Neural-network predictions for possibly hypothetical materials (not calculations)

| compound | space group | theory | estimated E_gap [eV] |
|---|---|---|---|
| Eu2Ni17H3 | R-3m | ML-r²SCAN | 0.0 |